Values estimated by a neural network for possibly hypothetical materials (not calculations)

- CuNi8In2 (C2/m, #12): ML-r²SCAN spin polarization of the current 59 %
- ZnAlAsS (R3m), neutral As vacancy, As-rich: ML-r²SCAN total magnetic moment change ΔM 0.99 μ_B
- C11H9NaF2O4 (P-1, #2): ML-HSE predicted band gap in the presence of spin-orbit coupling 4.50 eV
- Os6PtB7 (P-6m2, #187): ML-r²SCAN interband contribution to ε2 at 0.75 eV 31.0
- Nb2MoO6 (Pna2_1, #33): ML-r²SCAN predicted smallest direct gap including spin–orbit coupling (SOC) 0.52 eV
- Pd2Pt4RhW (P4/mmm, #123): ML-r²SCAN cohesive energy (E_coh) 5.71 eV atom⁻¹
- CuSr30AlO32 (P4/mmm): ML-r2SCAN shifted to the HSE06 gap Abbe number 36.8
- HfIn2Mo2P2O12 (Pmn2_1, #31): ML-HSE electronic part of the polarisability (αel) 32.4 Å³ per formula unit
- KLi2Np2Ag3S12 (P-1, #2): ML-r2SCAN shifted to the HSE06 gap 589 nm absorption coefficient due to k-conserving transitions 11.5 per μm
- SrHf2O2N2 (Cmc2_1, #36): ML-r2SCAN shifted to the HSE06 gap maximum theoretical PV efficiency for a 0.5-micrometer-thick absorber (direct absorption only) 2.4 %
- Ca2Ge (P-62m): ML-r2SCAN-L magnetic moment 0.000 Bohr magnetons per atom
- La3Ti3Ir6RhAu2 (Cmm2): ML-r²SCAN width of the hyperbolic frequency range 0.000 eV
- Fm-3m RbH(100) on C2/c V2Se9(110): ML-r2SCAN+rVV10 with HSE06 band edges band offset CBM(RbH) − CBM(V2Se9) 2.49 eV
- C27H41NO8S (010) surface (P1, #1), from the bulk band edges: ML-HSE electron affinity (EA) 1.15 eV
- BaAuMn2Sn (I4mm, #107): ML-r²SCAN elastic constant C12 27 GPa
- Ba2MgP2 (Cmc2_1, #36): ML-r2SCAN+rVV10 and r2SCAN maximum g33 over all directions 71 mV m/N